However they are worded, all statements below give machine-learned estimates of the named method's results, not calculations or measurements. Some random noise has been added.

In this work, the relaxed film-substrate work of separation for Mo (110) on Mo-ended SrMoO<sub>3</sub> (001) with chlorine impurities at 6.4e14 cm⁻² trapped beneath the film (remark: not checked against measurements) at the ML-r2SCAN level is about 0.34 J/m^2.
For the Cl<sub>i</sub>–Cl<sub>i</sub> center in antiferrodistortive STO, the binding energy (positive if they attract) (between neutral defects) expected from ML-HSE06 is 1.02 eV.
Estimated binding energy of the complex for neutral defects (positive = bound) for a Ti interstitial defect neighboring a Pd-on-Ge substitution (Ti_i–Pd_Ge) in tetragonal germanium dioxide (ML-HSE06): about 3.6 eV.
The ML-r2SCAN energy of segregation (dopant at the optimal interface site minus dopant in the semiconductor) for the scandium interstitial at an interface site in the TaMoN (relaxed from COD 1525430)/Si (100) stack (remark: an idealized interface) is -2.93 eV.
The value we adopt for the ML-HSE06 complex binding energy (neutral pair from neutral constituents, > 0 is attractive) of the Sn-Ni pair (Sn_{Si}–Ni_{i}) in Si (silicon) is 0.51 eV.
Applied to a defect pair of Li at an interstitial site and a Zr substitutional in Si (silicon), ML-HSE06 gives the Eb (energy released on pairing) for neutral defects as 0.7 eV.
Going by ML-HSE06, the binding energy of the complex (positive means attraction) for neutral pair from neutral constituents for interstitial B next to interstitial Cl in diamond-cubic Ge (Fd-3m) should be 1.08 eV.
In ML-r2SCAN, the relaxed work of separation (cost per unit area of detaching the film, with the impurity on the more favourable face) associated with a layer of Ag (111) on a substrate of rutile-type GeO<sub>2</sub> (101) with 3.2e14 hydrogen atoms per square centimetre sandwiched between them (remark: not checked against measurements) is about 0.6 J/m^2.
ML-r2SCAN puts the film-substrate work of separation (including relaxation, with the impurity remaining on the surface where it is more stable) for Hf (0001)/baddeleyite-type HfO<sub>2</sub> (111) with 7.5 atoms/nm² of nitrogen between film and substrate (remark: not checked against measurements) at about 1.8 J/m^2.
Estimated relaxed work of adhesion for a film of CuAu (101) on 4H-type SiC (10-10) with sulfur at 7.3 atoms per nm² at the interface (remark: this method failed its lab check) (ML-r2SCAN+rVV10): about 0.8 J/m^2.
According to ML-r2SCAN, the separation energy per unit area (after relaxation, impurity kept on the side that minimizes the energy) for the interface between Cu (111) and IrO<sub>2</sub> (101) containing 2.0e14 oxygen atoms per square centimetre (remark: not checked against measurements) equals 2.1 J/m^2.
Density functional theory with ML-r2SCAN puts the segregation energy (best interface site versus semiconductor bulk, negative values favour pile-up) for an interface between a-Sc<sub>0.6</sub>La<sub>0.4</sub>O<sub>1.5</sub> and Si (100) containing indium substituting for Si (remark: an idealized interface; a learned potential made the glass) at about -0.7 eV.
For the interface between Ir (111) and Ti-ended Ti<sub>2</sub>AlN (0001) containing an amount of oxygen equivalent to 3/4 ML (remark: this method has passed no lab check, and failed one on pairs that react), we find the ML-r2SCAN+rVV10 work of adhesion (energy per area to part the interface into relaxed surfaces, leaving the impurity where the energy is lower) to be 0.3 J/m^2.
Evaluating the complex binding energy (positive means attraction) for neutral defects for W_{Si}–F_{Ge} in zinc-blende Si0.5Ge0.5 (an ordered alloy) with ML-HSE06 gives 2.8 eV.
Property: work of separation (relaxed separated slabs minus the joined interface, per unit area, with the impurity on its preferred side); system: Ca (111) on ScB<sub>2</sub> (10-11) with 3.2 atoms/nm² of fluorine where the two meet (remark: not checked against measurements); ML-r2SCAN value: about 1.63 J/m^2.
Evaluating the bulk-to-interface transfer energy (dopant energy at the best interface site minus that in the semiconductor) for nitrogen substituting for Si placed at the NbCr<sub>2</sub>-on-Si (111) interface (remark: an idealized interface) with ML-r2SCAN gives -1.9 eV.
For the $\mathrm{Ag_{i}}$–$\mathrm{Ag_{i}}$ pair in 2H-MoS$_2$ (P6$_3$/mmc), the ML-HSE06 E$_{bind}$ (energy released on pairing) for neutral defects is 0.5 eV.
With exchange and correlation described by ML-r2SCAN+rVV10, the relaxed separation energy per unit area for the interface between Mg (0001) and YF<sub>3</sub> (010) containing chlorine at a dose of 9.0e14 cm^-2 (remark: this method failed a lab check: a work of adhesion's change between two substrates) is 0.4 J/m^2.
